Machine-learning estimates, not calculations

Compound	System	Theory	Remark	Result
zircon, ZrSiO4	nearest-neighbor pair of P replacing a Si atom and substitutional As on the O sublattice	surrogate HSE06	shallow levels aren't counted	thermodynamic charge transition level (+6/+4) from the valence band 0.78 eV
zinc-blende GaAs	nearest-neighbor pair of a H_i interstitial and Na at a Ga site	ML-estimated HSE06	shallow levels aren't counted	thermodynamic charge transition level (0/-1) from the valence band 0.07 eV